# Predictions of a model fitted to DFT for real and hypothetical materials

According to an ML model of a learned potential, amorphous Si58Al25Sc17 oxide has a mass per unit volume of 2.5 g cm⁻³.